Surrogate-model predictions

1. Ta [Im-3m], vacancy-mediated H_Ta (V_Ta partner), bcc: surrogate r2SCAN migration barrier 0.8 eV
2. zinc-blende AlAs, S(As) diffusing via V(As) [0]: ML-estimated r2SCAN long-range migration barrier 2.59 eV
3. GaSb [F-43m], interstitial Mo in the +2 charge state, zinc-blende: ML-estimated r2SCAN migration barrier 0.96 eV
4. InP, H_i with charge -1, zinc-blende: ML-predicted r2SCAN migration enthalpy 1.1 eV
5. Sc2O3 [Ia-3], Co interstitial carrying total charge 0, bixbyite: ML-predicted r2SCAN hopping barrier for long-range diffusion 0.97 eV
6. tetragonal ZrO2, interstitial Ga atoms in charge state -1: ML-r2SCAN migration energy 1.23 eV
7. HfO2 [Pca21], interstitial N atoms with charge -1, polar orthorhombic: estimated r2SCAN migration barrier 0.91 eV
8. Si [Fd-3m], Ni migration by the vacancy mechanism, diamond-cubic, on Si's site, paired with a vacancy of Si, charge -1: ML-estimated r2SCAN diffusion barrier 1.18 eV
9. 3C-SiC, Mo_C–V_C complex in the +2 charge state: ML-predicted r2SCAN migration barrier 6.14 eV
10. LaAlO3 [R-3c], interstitial Fe diffusion, rhombohedral, charge +3: ML-r2SCAN migration barrier 2.04 eV
11. quartz-type GeO2, interstitial Sb in the +1 charge state: ML-predicted r2SCAN migration barrier 0.89 eV
12. Al2O3 [R-3c], 0 state of the W interstitial, corundum: estimated HSE06 migration energy 2.59 eV
13. zircon, ZrSiO4, C_O–V_O complex carrying total charge -2: estimated r2SCAN hopping barrier for long-range diffusion 3.91 eV
14. LiTaO3 [R3c], interstitial Ga atom carrying total charge +1, rhombohedral: surrogate r2SCAN activation energy for migration 1.06 eV
15. β-Ga2O3, Sr_Ga with a neighbouring V_Ga, q = -4: ML-estimated r2SCAN activation energy for migration 2.39 eV
16. wurtzite ZnO, Au(i) [-1]: ML-HSE06 activation energy for migration 0.97 eV